Values estimated by a neural network for real and hypothetical materials

We ran ML-r2SCAN with HSE06 band edges on P on O's site in Li3NbO4 [I-43m] (remark: further charges may be stable) and found that its (-1/0) acceptor level above the valence band is 3.12 eV.
When Li substituting for Ca in Ca2CuZn2P3 [P6_3/mmc, hexagonal] is calculated with ML-hybrid DFT (HSE06) (remark: further charges may be stable), the (-1/0) acceptor level above the valence band is 0.03 eV.
When Li substituting for Mg in rubidium magnesium fluoride [P6_3/mmc, hexagonal] is calculated with ML-DD-RSH-CAM (remark: further charges may be stable), the (-1/0) acceptor level above the valence band is 4.05 eV.
We ran ML-hybrid DFT (HSE06) on Mg substituting for Hg in HgCd2Se2S [Cmc2_1, orthorhombic] (remark: further charges may be stable) and found that its (-1/0) acceptor level above the valence band is 1.84 eV.